Estimated by a model fitted to DFT

compound; symmetry; case; method; remark; result
HfO2; Pca21; Ni on Hf's site next to W on Hf's site; estimated HSE; shallow levels aren't counted; transition level below conduction band (-6/-7) 0.43 eV
Al2O3; No. 167; interstitial S (S_{i}) diffusion, corundum, charge state 0; ML-estimated r²SCAN; -; migration barrier 1.5 eV
4H-SiC; No. 186; defect pair of a vacant C site and F in an interstitial position (Va_{C}–F_{i}); ML-predicted HSE; -; binding energy (positive if they attract) (between neutral defects) 4.31 eV